Wherever a method is named below, the value is a machine-learned estimate of what it would give, not a calculation or measurement. Some random noise has been added.

System: one N atom in an interstitial position next to N occupying one O site in litharge-type SnO (remark: all defects neutral); functional: estimated HSE06; binding energy: 0.7 eV.
With exchange and correlation described by estimated r2SCAN, the relaxed work of separation (impurity left on the energetically preferred surface) for an overlayer of Sb(0001) on B-type pentoxide-type Ta2O5(100) with 9.4e14 atoms/cm² of C at the buried interface (remark: not checked against measurements) is about 0.1 J/m2.
For the binding energy (energy released when two neutral defects form a neutral pair) of substitutional Co on the Al site and O at a site normally held by N side by side in AlN, estimated HSE06 yields 1.7 eV.
Note on a film of Zn(0001) on anti-CdI2-type Ta2C(01-12) with 2.2e14 Cl atoms per square centimetre at the interface (remark: this method has passed no lab check, and failed one on pairs that react): work of adhesion (energy per area to part the interface into relaxed surfaces, leaving the impurity where the energy is lower) with estimated r2SCAN+rVV10 is 2.0 J/m2.
